According to ML-B3LYP, tetragonal SrCa2P2 in #137 has an ε∞ of 5.67.